compound & space group & case & functional & result \\
\hline
WTe3O12 & P-1 & (110) surface & ML-RPBE & adsorption energy of CH3 by RPBE -0.24 eV \\
Zr6Al3Te7As & P-43m & (110) surface & ML-BEEF-vdW, on RPBE's structures & adsorption energy of H by BEEF-vdW -0.61 eV \\